A fitted model's guesses for real and hypothetical materials

ML-r2SCAN with HSE06 band edges gives the TiGa3/SiGe(110) metal-semiconductor junction (remark: this method failed a lab check) a Schottky barrier Φn of 0.63 eV.
ML-r2SCAN with HSE06 band edges gives Ca5Ag3 on Si(110), with segregated Ag (remark: this method failed a lab check) a Schottky barrier Φn of 0.55 eV.
ML-r2SCAN with HSE06 band edges predicts that HfGe on InGaP2(001) (remark: this method failed a lab check) has a Schottky barrier Φn of 0.77 eV.
ML-r2SCAN with HSE06 band edges predicts that the Ta5B6/Ga2AsSb(110) metal-semiconductor junction (remark: this method failed a lab check) has a Schottky barrier Φn of 0.02 eV.
ML-r2SCAN with HSE06 band edges gives ErAs on AlN(000-1) (remark: this method failed a lab check; 4f levels left out) a Schottky barrier Φn of 2.66 eV.
ML-r2SCAN with HSE06 band edges gives ErGa2 on CdTe(001) (remark: this method failed a lab check; 4f levels left out) a Schottky barrier Φn of 0.29 eV.
ML-r2SCAN with HSE06 band edges gives the ScAs/4H-SiC(000-1) metal-semiconductor junction (remark: this method failed a lab check) a Schottky barrier Φn of 2.25 eV.
ML-r2SCAN with HSE06 band edges predicts that Au3Zn on GaAs(110) (remark: this method failed a lab check) has a Schottky barrier Φn of 0.84 eV.
ML-r2SCAN with HSE06 band edges predicts that the GdSi2/InAlAs2(001) metal-semiconductor junction (remark: this method failed a lab check; 4f levels left out) has a Schottky barrier Φn of 0.42 eV.
ML-r2SCAN with HSE06 band edges gives the NbPtSi/3C-SiC(001) metal-semiconductor junction (remark: this method failed a lab check) a Schottky barrier Φn of 0.56 eV.
ML-r2SCAN with HSE06 band edges predicts that the RuO2/c-BN(001) metal-semiconductor junction (remark: this method failed a lab check) has a Schottky barrier Φn of 4.35 eV.
ML-r2SCAN with HSE06 band edges gives TaSn2 on AlN(000-1) (remark: this method failed a lab check) a Schottky barrier Φn of 2.92 eV.
ML-r2SCAN with HSE06 band edges gives TaS2 on InGaP2(001) (remark: this method failed a lab check) a Schottky barrier Φn of 0.88 eV.
ML-r2SCAN with HSE06 band edges predicts that the Nb3Rh/CdS(000-1) metal-semiconductor junction (remark: this method failed a lab check) has a Schottky barrier Φn of 0.37 eV.
ML-r2SCAN with HSE06 band edges gives the Ru2P/Si(001) metal-semiconductor junction, with segregated Hf (remark: this method failed a lab check) a Schottky barrier Φn of 0.47 eV.
ML-r2SCAN with HSE06 band edges gives the Ta2Co/ZnO(0001) metal-semiconductor junction (remark: this method failed a lab check) a Schottky barrier Φn of -0.77 eV.
ML-r2SCAN with HSE06 band edges gives the Y2C/F-terminated diamond(111) metal-semiconductor junction (remark: this method failed a lab check) a Schottky barrier Φn of 1.00 eV.
ML-r2SCAN with HSE06 band edges gives W5Si3 on InAlAs2(001) (remark: this method failed a lab check) a Schottky barrier Φn of 0.59 eV.
ML-r2SCAN with HSE06 band edges predicts that the YPd3/Ge(111) metal-semiconductor junction (remark: this method failed a lab check) has a Schottky barrier Φn of 0.61 eV.
ML-r2SCAN with HSE06 band edges predicts that the Ba/AlGaN2(000-1) metal-semiconductor junction (remark: this method failed a lab check) has a Schottky barrier Φn of 2.68 eV.
ML-r2SCAN with HSE06 band edges predicts that the Ni3Sb/Si(110) metal-semiconductor junction (remark: this method failed a lab check) has a Schottky barrier Φn of 0.52 eV.
ML-r2SCAN with HSE06 band edges predicts that the YSn3/diamond(110) metal-semiconductor junction (remark: this method failed a lab check) has a Schottky barrier Φn of 4.15 eV.
ML-r2SCAN with HSE06 band edges gives the ZrCr2/ZnS(001) metal-semiconductor junction (remark: this method failed a lab check) a Schottky barrier Φn of 1.04 eV.
ML-r2SCAN with HSE06 band edges predicts that the ZrMo2/Si(111) metal-semiconductor junction, with segregated B (remark: this method failed a lab check) has a Schottky barrier Φn of 0.36 eV.
ML-r2SCAN with HSE06 band edges predicts that the LaRh3/GaN(0001) metal-semiconductor junction (remark: this method failed a lab check) has a Schottky barrier Φn of 0.93 eV.
ML-r2SCAN with HSE06 band edges gives the Mn3Si/AlN(10-10) metal-semiconductor junction (remark: this method failed a lab check) a Schottky barrier Φn of 2.59 eV.
ML-r2SCAN with HSE06 band edges predicts that the Ti3Pd5/4H-SiC(000-1) metal-semiconductor junction (remark: this method failed a lab check) has a Schottky barrier Φn of 1.39 eV.
ML-r2SCAN with HSE06 band edges predicts that the ZrZn/ZnO(000-1) metal-semiconductor junction (remark: this method failed a lab check) has a Schottky barrier Φn of 0.04 eV.
ML-r2SCAN with HSE06 band edges gives the PtTe2/GaP(001) metal-semiconductor junction (remark: this method failed a lab check) a Schottky barrier Φn of 1.29 eV.
ML-r2SCAN with HSE06 band edges predicts that ScB12 on InAlP2(110) (remark: this method failed a lab check) has a Schottky barrier Φn of 0.78 eV.
ML-r2SCAN with HSE06 band edges gives the FeNi3/Si(001) metal-semiconductor junction, with segregated In (remark: this method failed a lab check) a Schottky barrier Φn of 0.56 eV.
ML-r2SCAN with HSE06 band edges gives the NbAl3/O-terminated diamond(001) metal-semiconductor junction (remark: this method failed a lab check) a Schottky barrier Φn of 3.14 eV.